Estimates, from a fitted model

For each compound: ML-estimated highest phonon frequency [cm⁻¹]; ML-estimated Debye temperature [K]
tetragonal selenium disulfide (P42/mbc, No. 135): 435 160
Er2O7Pb2: 679 370
orthorhombic ClSSc (Pmmn, No. 59): 368 290
magnesium orthotellurate: 776 610
rhombohedral CCaO2 (R-3m, No. 166): 1537 400
LiBr0.7Cl0.3: 212 290
Bi5S12Yb3: 302 200
AgO2Rb: 637 200
Cs2I6Pb: 143 96
Sr2CaNbO6: 769 460
Y3In4Ga3B6O24: 1223 530
K6NiS4: 342 230
As2Ho: 227 280
La3Re2Se10: 255 210
AlCrS6TiZn: 455 380
AuCoF5: 602 230
RbNdGd4S8: 342 260
Ba2ClNaO6: 843 360
Ba2NiO7Si2: 1015 430
K3Ta4AgGe9S30: 488 210
C3In4: 600 310
AlB6: 1180 950
Pb0.97Ba0.03F2: 276 210
Cd0.29Hg0.71Te: 152 140